compound	symmetry	theory	estimated E_gap [eV]
RuNiInCdTi3	R-3m	ML-DFT (r2SCAN)	0.0
Cs2RbBe2Br4Cl3	P1	ML-DFT (r2SCAN)	5.5
Na3CaC18F2	P6/mmm	ML-DFT (r2SCAN)	0.0
Pd4LaSe2	P4/nmm	ML-DFT (r2SCAN)	0.0